Machine-learning estimates, not calculations

formula, method, W_sep [J/m2]
SrMg(100) [Pm3̄m]/TiSi₂(111) [Fddd] junction, ML-r²SCAN+rVV10, 1.86